Rough figures, taken from calculations and perturbed at random.

Q: What is the approximate r2SCAN+rVV10 with HSE06 band edges band offset CBM(PtSTe) − CBM(ZrS2) for a PtSTe/ZrS2 heterobilayer (remark: unreliable, as it has next to no gap)? A: 1.34 eV.
Going by approximate r2SCAN, the ΔE relative to the closest pair (lowest found, q = +1, d = 4.0 Å) for Al on Y's site next to F on O's site in cubic Y2O3 (Ia-3) should be about 0.50 eV.
Checked the approximate r2SCAN energy difference ΔE (substitutional site in the 2nd Ge atomic plane minus main interfacial site) for Be in place of Ge or Si at the interface of Si0.5Ge0.5 on Ge(001) (1.55×10¹⁴ per cm²) (remark: the alloy is an ordered stand-in) and got about 0.03 eV.
If you need the band offset CBM(LaOBr) − CBM(YOBr) for LaOBr on YOBr, approximate r2SCAN+rVV10 with HSE06 band edges gives -0.2 eV.
In the approximate r2SCAN description of diffusion of interstitial chromium in SiO2 (P3_221, No. 154, α-quartz, q = 0, unpaired electrons: 4), the upper limit on E_mig for 3D diffusion is 0.8 eV.
For NiSi2 on Si(110), with segregated Ba (remark: this method failed its lab check), the electron barrier height expected from approximate r2SCAN with HSE06 band edges is 0.1 eV.
In approximate r2SCAN, the double acceptor level (-1/-2) above E_v associated with the lithium-magnesium pair (LiAl–MgAl) in AlN is 1.34 eV.
System: SnS2 on PtSSe (remark: this method failed a lab check: barrier for holes); functional: approximate r2SCAN+rVV10 with HSE06 band edges; band offset VBM(PtSSe) − VBM(SnS2): 0.77 eV.
This section concerns Al_Ga or Al_In at the In0.5Ga0.5P/GaAs(001) interface (1.56×10¹⁴ atoms/cm²), whose energy to transfer the dopant from the GaAs interior to the interface in approximate HSE06 is -0.10 eV.
Modelling the arsenic-phosphorus pair (AsN–PN) in GaN with approximate HSE06, one finds that the E_bind for neutral pair from neutral constituents (energy cost of separating the pair) is 0.02 eV.
Here the metastable double acceptor level (-1/-2) above E_v for Al on Si's site next to C on O's site in α-quartz SiO2 (P3221) (remark: Al_Si–C_O(-1) is lower with its parts further apart) is given by approximate r2SCAN as about 5.41 eV.
Entry for the Ga-for-Si substitution at plane 2, site 2 (4-fold coordinated by Si) in a-Ni0.50Si0.50-on-Si contact sample 3: approximate HSE06+SOC change in electron Schottky barrier height = 0.3 eV.
[approximate r2SCAN+rVV10 with HSE06 band edges] The band offset CBM(PtTe2) − CBM(MoSe2) for a PtTe2/MoSe2 heterobilayer is -0.42 eV.
According to approximate HSE06, the 3D migration energy barrier E_m for diffusion of interstitial tantalum in InP (q = +4, unpaired electrons: 1) equals about 2.13 eV.
Evaluating the 3D migration energy barrier E_m for diffusion of interstitial bromine in SrTiO3 (I4/mcm, No. 140, tetragonal, q = +1) (remark: The lowest form's or the saddle's largest moves, in the smaller cell and then in HSE06, add up to over 0.8 Å, so HSE06's value is less sure) with approximate r2SCAN gives 1.24 eV.
